These calculated values have been blurred a little, so none is exact.

For the binding energy (positive if they attract) (between neutral defects) of C on S's site next to Nb on W's site in 2H-WS2 (P63/mmc), approximate hybrid DFT (HSE06) yields -0.03 eV.
Turning to B substituting for Ge in plane 5 (site 3, 1 Ge and 3 Si neighbors) at the a-Ti0.50(Si,Ge)0.50/Si0.5Ge0.5 interface, sample 4, the approximate r²SCAN (VASP, unrelaxed, k points: 2) segregation energy from the bulk amounts to about -0.12 eV.
For the metastable transition level above valence band (+2/+1) of F on O's site next to F on O's site in HfZrO4 (Pc, an ordered alloy), approximate hybrid DFT (HSE06) yields 4.7 eV.
In this work, the transition level above valence band (-2/-4) for the calcium–strontium complex (Ca_{Zr}–Sr_{Zr}) in monoclinic zirconium(IV) oxide (remark: the host may rearrange around Ca_Zr–Sr_Zr(-2)) at the approximate PBE0 level is 2.7 eV.
Approximate r²SCAN+rVV10 with HSE06 band edges predicts the valence offset (film less substrate) for SrBi2Ta2O9(100) on top of Ca3Ti2O7(100) to be 0.03 eV.
Approximate DFT (r2SCAN) activation energy of diffusion for Au migration by the vacancy mechanism in Ir (Fm-3m, fcc, on Ir's site, paired with a vacancy of Ir): 3.66 eV.
The partition energy (inside Ge less inside Si) for an interfacial In_Ge or In_Si defect in the Ge/Si(110) heterostructure (1.59 × 10¹⁴ atoms per square centimeter), according to approximate hybrid DFT (HSE06), is about -0.60 eV.
